Estimated by a model fitted to DFT

{"compound": "alpha-Al2O3", "system": "Be substitutional on Al next to a Cl substitutional on O", "method": "surrogate hybrid DFT (HSE06)", "remark": "shallow levels aren't counted", "transition level above valence band (+2/+1) [eV]": 0.79}